Estimated by a model fitted to DFT

Within ML-HSE06, a complex of lutetium replacing a tungsten atom and a chromium interstitial in tungstenite (WS2) (P63/mmc) is found to have a binding energy for Lu_W(-1) + Cr_i(+1) → Lu_W–Cr_i(0) of 0.61 eV.
Within ML-predicted HSE06, C on Si's site next to interstitial vanadium (V, which isn't a vacancy) in zinc-blende SiGe (F-43m) (an ordered alloy) is found to have a binding energy (positive if they attract) (C_Si(0) + vanadium_i(0) → C_Si–vanadium_i(0)) of 0.45 eV.
Arsenic replacing a gallium atom paired with a gallium vacancy in wurtzite GaN was studied in estimated HSE06, where its energy released by the reaction As_Ga(+2) + v_Ga(-2) → As_Ga–v_Ga(0) equals 2.48 eV.
Within surrogate HSE06, a complex of Lu replacing a Hf atom and Sr substituting for Hf in ferroelectric orthorhombic HfO2 is found to have a binding energy (positive if they attract) (Lu_Hf(0) + Sr_Hf(+1) → Lu_Hf–Sr_Hf(+1)) of 0.41 eV.
Within estimated HSE06, the nearest-neighbour pair of a vacant P site and a single Li atom replacing In in zinc-blende InP (F-43m) is found to have a binding energy of the neutral pair of 2.43 eV.
Within ML-predicted HSE06, interstitial Co as a nearest neighbour of Si at a site normally held by Ge in α-Ge is found to have a charge-neutral pair binding energy of 0.04 eV.
Within surrogate HSE06, a complex of the Re_Zn substitutional defect and Se substituting for O at nearest-neighbour separation in InGaZnO4 (P2/m) (an ordered alloy) is found to have an energy gain upon Re_Zn(+3) + Se_O(0) → Re_Zn–Se_O(+3) of 0.01 eV.
The Mn interstitial as a nearest neighbour of an empty B lattice site in cubic BN was studied in ML-HSE06, where its pair binding energy (v_B(-1) + Mn_i(+2) → v_B–Mn_i(+1)) equals 6.23 eV.
Within estimated HSE06, S on Si's site next to interstitial Ni in diamond cubic Si (Fd-3m) is found to have a stabilization energy of the pair in S_Si(0) + Ni_i(0) → S_Si–Ni_i(0) of 0.43 eV.
Within ML-predicted HSE06, P on the Si sublattice and Al substituting for C on neighbouring sites in 4H-SiC is found to have a binding energy associated with Al_C(0) + P_Si(+1) → Al_C–P_Si(+1) of 0.94 eV.
Within estimated HSE06, Si replacing a Ti atom paired with a Si atom occupying a Ti site in rutile TiO2 is found to have a charge-conserving binding energy for Si_Ti(0) + Si_Ti(+1) → Si_Ti–Si_Ti(+1) of 0.22 eV.
Within ML-predicted HSE06, a single In atom replacing C and Al at a site normally held by C side by side in diamond is found to have an energy lowering upon pairing, Al_C(-1) + In_C(0) → Al_C–In_C(-1) of 0.98 eV.